Learned estimates of DFT results for materials that may not exist (not calculations)

With ML-r2SCAN, we obtain for S31 Se1 Sn8 Zr8 in I4$_1$md an electronic dielectric permittivity ε$_{el}$ (r2SCAN meta-GGA) of 7.38. With an ML model of a dielectric-dependent hybrid+SOC, we obtain for β-Al0.25In0.25Ga1.5O3/β-AlGaO3 on β-Al0.5In0.5GaO3(010) (remark: this method failed a lab check) a conduction-band offset (β-AlGaO$_3$ minus β-Al$_{0.25}$In$_{0.25}$Ga$_{1.5}$O$_3$) of 0.96 eV. Calculations on the monolayer BiOCl/ZrSiTe interface with ML-r²SCAN+rVV10 yield an unrelaxed interfacial cleavage energy of 0.20 J m⁻². With ML-r²SCAN+rVV10, we obtain for C4H12O3As2 in C2/c a formation energy per atom of -0.42 eV/atom. With ML-HSE06 with spin-orbit coupling where it matters, averaged at 300 K, over all directions, we obtain for Ga4 Ge1 S12 Sr2 Zn2 in P1 a HSE06 mean hole effective mass m$_h$* of 1.48 mₑ. With ML-r²SCAN+rVV10 with HSE06 band edges, we obtain for Fm-3m VN(100) on I41/amd ZrSiO4(110) (remark: this method failed a lab check) a Φ$_{Bn}$ of 1.54 eV. Calculations on the monolayer WS$_2$/Ta$_2$Se interface with ML-r²SCAN+rVV10 with HSE06 band edges (remark: this method failed a lab check) yield a Φ$_{Bn}$ of 0.25 eV. With ML-r2SCAN, we obtain for SrAlIrO$_6$ (strontium aluminum iridium oxide) in P312 (remark: without LO-TO splitting) a highest phonon wavenumber at q = 0 (without LO–TO splitting) of 755 cm⁻¹. With ML-r2SCAN, we obtain for amorphous SiO$_2$/HfO$_2$ with a mixed-oxide dipole layer (50% Ce, 50% La) (remark: a learned potential made the glass; this method failed a lab check; the HfO2 is largely crystalline) a change in threshold voltage of -0.541 V. Calculations on Ca5Dy3Mn3Ti5S24 in P1 with ML-HSE06 (remark: 4f levels left out) yield a predicted band gap of 1.01 eV. With ML-r²SCAN+rVV10, we obtain for V(110) in contact with Si-terminated La$_2$SiO$_5$(010) (X1 oxyorthosilicate structure) (remark: this method failed a lab check) a work of separation (WoS) of 1.68 J m⁻². Calculations on silicon at the gallium position in InGa$_2$N$_3$ (indium gallium nitride) in Cmc2$_1$ with ML-DD-RSH-CAM (remark: further charges may be stable) yield a (0/+1) CTL above the VBM of 2.44 eV. With ML-r²SCAN+U, we obtain for FeTiNbO$_6$ (iron titanium niobium oxide) in Fdd2 a bulk modulus B of 205 GPa. With ML-LAK, we obtain for KNa5Mg8Cu2As8 in Pm a formation energy per atom of -0.66 eV/atom. Calculations on IrSn in contact with c-BN(001) with ML-r2SCAN yield an interfacial energy of 4.63 J m⁻². Calculations on the monolayer PtS$_2$/Au(100) interface with ML-r²SCAN+rVV10 yield an unrelaxed interfacial cleavage energy of 0.85 J m⁻².